# ML estimates for real and hypothetical materials

ML-r2SCAN+D3 run on amorphous Sn19As13Sb68 (remark: a learned potential made the glass) finished: predicted gap without tail states = 1.1 eV
ML-r2SCAN+rVV10 run on single-layer PbI₂ on a Ca₂N electrode finished: unrelaxed work of separation = 2.6 J/m²
ML-r2SCAN run on InAsS4 (I-4) finished: predicted band gap = 2.2 eV
ML-HSE06 run on LuGaHfO₅(100) surface (P2/m), from the bulk band edges finished: ionization energy = 7.8 eV
ML-r2SCAN run on ZrMg₂Al₂ (P4/mbm) finished: bulk modulus = 71 GPa
ML-r2SCAN run on SrMnAs2 (P4/nmm) finished: phonon-limited resistivity at 300 K = 42 μΩ cm
ML-r2SCAN run on TiIrCuZn (I4̄m2) finished: predicted band gap = 0.0 eV
ML-r2SCAN run on amorphous SiO₂/HfO₂ with a mixed-oxide dipole layer (75% Mo, 25% Lu) (remark: a learned potential made the glass; this method failed a lab check; the HfO2 is largely crystalline) finished: threshold shift = -0.17 V